K2Zn4Al3Ag in P-4m2 by ML-DFT (r2SCAN) → shear modulus 16.9 GPa